Surrogate-model predictions

| Crystal | Space group | Case | Functional | Result |
|---|---|---|---|---|
| TiO2 | P42/mnm | P in interstitial configuration with charge +3, rutile | ML-r2SCAN | kinetic barrier to long-range diffusion 1.41 eV |
| YOF | R-3m | Sb migration by the interstitial mechanism, rhombohedral, charge +5 | ML-estimated HSE06 | migration barrier 3.07 eV |
| ZnO | - | vanadium diffusing interstitially, q = +1 | ML-estimated r²SCAN | migration barrier 1.01 eV |
| Y2O3 | Ia-3 | migration of interstitial Lu, bixbyite, charge +3 | surrogate r2SCAN | diffusion barrier 1.91 eV |
| C54 TiSi2 | - | substitutional Mn on the Si sublattice diffusing with a Si vacancy | surrogate r2SCAN | activation energy for migration 1.19 eV |
| SiC | - | Ru on the Si site paired with a Si vacancy, q = +4, 4H | ML-estimated r2SCAN | migration energy 5.16 eV |
| HfO2 | - | diffusing Co interstitials in the +1 charge state, polar orthorhombic | ML-r2SCAN | diffusion barrier 1.98 eV |
| Si | Fd-3m | vacancy-assisted Nb on Si sites (with V_Si), q = -1, diamond-cubic | ML-HSE06 | diffusion barrier 2.12 eV |
| GaAs | F-43m | Ni on Ga moving with a neighbouring V_Ga, q = -2, zinc-blende | estimated HSE06 | activation energy for migration 2.13 eV |
| SiO2 | - | Sr in interstitial configuration [+2], α-quartz | ML-estimated r2SCAN | rate-limiting migration barrier 0.4 eV |
| Cu2O | Pn-3m | Hf migration by the interstitial mechanism, cuprite, charge +2 | ML-r2SCAN | migration barrier 1.15 eV |
| rutile GeO2 | - | Ca_Ge–V_Ge complex [-6] | surrogate r2SCAN | energy barrier for diffusion (excluding formation) 2.49 eV |
| ZnS | F-43m | mobile interstitial Pd in charge state +3, zinc-blende | surrogate r2SCAN | migration barrier 0.83 eV |
| CaF2 | Fm-3m | I migration by the vacancy mechanism, fluorite-type, on F's site, paired with a vacancy of F, charge +1 | ML-estimated r2SCAN | long-range migration barrier 2.04 eV |
| bixbyite Sc2O3 | - | S_int in the -2 charge state | ML-r2SCAN | activation energy for migration 1.9 eV |
| Cu | Fm-3m | F on the Cu site paired with a Cu vacancy, fcc | ML-estimated r2SCAN | migration energy 0.78 eV |